Estimated by a model fitted to DFT

Q: What does estimated HSE06 give for a single Fe atom replacing Al immediately neighbouring a single Mg atom replacing Al in alpha-Al2O3?
A: The charge-conserving binding energy for Fe_Al(-2) + Mg_Al(-1) → Fe_Al–Mg_Al(-3) is -0.85 eV.